Estimates for ideal, clean interfaces

Task: estimate the ML-estimated r²SCAN+rVV10 result for a film of TiSi2(021) (Cmcm) on CdCN2(01-12) (R-3m) (remark: this method failed a lab check: work of separation).
Answer: work of separation 0.9 J/m^2

Q: What does ML-estimated r²SCAN+rVV10 give for W(110) on rock salt-type NaCl(001) (remark: this method failed a lab check: a work of adhesion's change between two substrates)?
A: The work of separation is 0.4 J/m^2.

Q: What does ML-estimated r²SCAN+rVV10 give for a film of SrHg(100) (Pm-3m) on Rh(111) (Fm-3m)?
A: The work of separation is 2.8 J/m^2.

Q: What does ML-estimated r²SCAN+rVV10 give for Rh(111) on rock salt-type MgO(001) (remark: this method failed a lab check: a work of adhesion's change between two substrates)?
A: The work of separation is 1.07 J/m^2.

Q: What does ML-estimated r²SCAN+rVV10 give for a film of TiN(100) (Fm-3m) on LiZn(100) (Fd-3m)?
A: The work of separation is 2.04 J/m^2.

Task: estimate the ML-estimated r²SCAN+rVV10 result for a film of Cu6Sn5(001) (C2/c) on CaCN2(01-12) (R-3m) (remark: this method failed a lab check: work of separation).
Answer: work of separation 0.82 J/m^2

Q: What does ML-estimated r²SCAN+rVV10 give for a film of Ba2Bi2O5(100) (P2_1/c) on Zr3GeO8(101) (I-42m)?
A: The work of separation is 1.25 J/m^2.

Task: estimate the ML-estimated r²SCAN+rVV10 result for a film of VB(010) (Cmcm) on PrPt2(100) (Fd-3m).
Answer: work of separation 3.87 J/m^2

Q: What does ML-estimated r²SCAN+rVV10 give for a film of NiSb2(010) (Pnnm) on Rb2Te(111) (Fm-3m) (remark: this method failed a lab check: work of separation)?
A: The work of separation is 0.4 J/m^2.

Q: What does ML-estimated r²SCAN+rVV10 give for R32 Ni3S2(10-11) on P-3m1 Ta2C(0001)?
A: The work of separation is 3.7 J/m^2.

Q: What does ML-estimated r²SCAN+rVV10 give for CuPd(110) on matlockite-type BiOCl(001) (remark: this method failed a lab check: a work of adhesion's change between two substrates)?
A: The work of separation is 0.62 J/m^2.

Q: What does ML-estimated r²SCAN+rVV10 give for a film of Ta2Ni(110) (I4/mcm) on Ni3Si(110) (Pm-3m)?
A: The work of separation is 5.76 J/m^2.

Q: What does ML-estimated r²SCAN+rVV10 give for a film of ThNiSn(110) (F-43m) on ScTaO4(010) (P2/c)?
A: The work of separation is 0.98 J/m^2.

Q: What does ML-estimated r²SCAN+rVV10 give for C2/m In2Ge2O7(010) on I4/mmm Sr4As2O(001)?
A: The work of separation is 2.02 J/m^2.

Task: estimate the ML-estimated r²SCAN+rVV10 result for Cu(111) on baryte-type BaSO4(100) (remark: this method failed a lab check: a work of adhesion's change between two substrates).
Answer: work of separation 0.52 J/m^2

Q: What does ML-estimated r²SCAN+rVV10 give for I4/mmm Pt2Si(101) on P-31m CaSb2O6(10-11) (remark: this method failed a lab check: work of separation)?
A: The work of separation is 1.22 J/m^2.

Task: estimate the ML-estimated r²SCAN+rVV10 result for a film of HfN(100) (Fm-3m) on Sr4P2O(001) (I4/mmm) (remark: this method failed a lab check: work of separation).
Answer: work of separation 0.82 J/m^2

Task: estimate the ML-estimated r²SCAN+rVV10 result for a film of Ni3B(001) (Pnma) on Pd2Si(10-10) (P-62m).
Answer: work of separation 3.84 J/m^2

Task: estimate the ML-estimated r²SCAN+rVV10 result for a film of SrZrO3(001) (Pnma) on LaYO3(001) (Pnma).
Answer: work of separation 2.7 J/m^2

Q: What does ML-estimated r²SCAN+rVV10 give for Cu3Au(111) on rhombohedral perovskite-type LaAlO3(10−10) (remark: this method failed a lab check: a work of adhesion's change between two substrates)?
A: The work of separation is 0.88 J/m^2.

Q: What does ML-estimated r²SCAN+rVV10 give for R-3m CaGa2As2(10-14) on Fm-3m RbF(100)?
A: The work of separation is 0.53 J/m^2.

Task: estimate the ML-estimated r²SCAN+rVV10 result for a film of LiGa(110) (Fd-3m) on C(0001) (P6_3/mmc).
Answer: work of separation 0.39 J/m^2

Q: What does ML-estimated r²SCAN+rVV10 give for a film of Ag2ZnSiS4(010) (Pc) on BaCu2O2(112) (I4_1/amd)?
A: The work of separation is 1.01 J/m^2.

Q: What does ML-estimated r²SCAN+rVV10 give for a film of FePt(101) (P4/mmm) on CuAu(110) (P4/mmm)?
A: The work of separation is 2.99 J/m^2.